Q: What does ML-r²SCAN give for a (0 1 0)-oriented FeWO4 surface (P-1)?
A: The valence band maximum below the vacuum level is 4.59 eV.

Task: estimate the ML-r²SCAN+rVV10 result for Na3ScIn2S6 (C2/m).
Answer: B_0 56 GPa

Q: What does ML-r²SCAN give for a (0 0 1)-oriented Sm3VO7 surface (C2/m) (remark: 4f levels left out)?
A: The valence band maximum below the vacuum level is 6.23 eV.

Q: What does ML-r²SCAN+rVV10 with HSE06 band edges give for 1L h-BN on a Td-WTe2 electrode (remark: this method failed a lab check)?
A: The barrier height Φ_Bn is 3.49 eV.